Approximate values: calculated results with some random noise added.

Note on Sn for Si in plane 3 (site 1, with 4 Si as neighbours) at a contact of amorphous Ni0.50Si0.50 on Si, sample 3: segregation energy from the bulk with approximate HSE06 (VASP, unrelaxed) is 0.17 eV.
The approximate r2SCAN value of the solute-vacancy binding energy (positive if they attract) for diffusion of the Sn_Ta-V_Ta complex in bcc Ta is about 0.35 eV.
Estimated electron barrier from the first layer into the second for the GaSb0.4375As0.5625/GaP0.25As0.75 heterojunction, coherently strained to (001)-oriented GaAs (approximate HSE06 with spin–orbit coupling): 0.04 eV.
Result for P-doped a-Ti0.50(Si,Ge)0.50/Si0.5Ge0.5 contact sample 3 (dopant on Si site 1, layer 2, neighbors: 4 Si), approximate r²SCAN (Ansatz, on VASP's structure) level, shift of the electron barrier: -0.1 eV.
In approximate r2SCAN, the energy relative to the main interface site (in place of Si, in the interior of Si0.5Ge0.5) associated with a substitutional Al impurity (Ge or Si site) at the Si0.5Ge0.5-on-Si(001) interface (2D concentration of 1.69×10¹⁴ atoms per cm²) (remark: the alloy is an ordered stand-in) is about -0.08 eV.
The approximate HSE06 result for the transition level below conduction band (+1/0) of a vacancy in Si is about 0.93 eV.
Based on approximate dielectric-dependent hybrid with spin–orbit coupling, the hole barrier from the first layer into the second for the Sr0.5Ca0.5Zr0.5Ti0.5O3/CaZrO3 heterojunction, coherently strained to (001)-oriented Sr0.5Ca0.5Zr0.5Ti0.5O3 is estimated at about 0.60 eV.
For the energy relative to the main interface site (as an interstitial, in the interior of Si) for interstitial F at the Si/Si0.75Ge0.25(001) interface (2D concentration of 1.66×10¹⁴ atoms per cm²) (remark: the alloy is an ordered stand-in), the approximate HSE06 value is -0.05 eV.
Note that the approximate r²SCAN+rVV10 with HSE06 band edges valence offset (film less substrate) for a film of cubic C(110) on BeSe(110) is about -0.26 eV.
The table lists the approximate HSE06 energy relative to the main interface site (in place of Ga, in the interior of In0.5Ga0.5P) for Al in place of Ga or In at the interface of In0.5Ga0.5P on GaAs(001) (1.56×10¹⁴ per cm²) as about -0.1 eV.
The approximate HSE06 functional places the binding energy (positive if they attract) (Fermi level at the valence band's top) for the Cl-Cl pair (Cl_S–Cl_S) in 2H-MoS2 (remark: Cl_S–Cl_S(+2) has its parts in two layers) at 0.34 eV.
Estimated transition level below conduction band (+3/+2) for the Hf-Si pair (Hf_Y–Si_Y) in cubic Y2O3 (Ia-3) (approximate HSE06): 4.5 eV.
Checked the approximate HSE06 with spin–orbit coupling hole barrier from the first layer into the second for the GaAs/Ga0.5625In0.4375As heterojunction, coherently strained to (001)-oriented GaAs and got about -0.21 eV.
